Estimates, from a fitted model

ML-estimated characteristic Debye temperature [K]:
K4MgSb2 [R-3m]: 162
Pr2Bi: 182
NdCuGe [P6/mmm]: 301
HfRhSi [Pnma]: 355
Bi0.4Sb0.6: 163
HoHfSi: 284
CuSi2 [Pmmn]: 467
NiS1.61Se0.39 [Pa-3]: 391
Ba5Sn2As6: 212
BaSrAsF: 243
SnTeO4: 281
NbGe3Pt: 307
Hf3Co4Sn13: 276
ZnCr2N: 501
FeSb: 315
CeMg4Ga9 [I4/mcm]: 307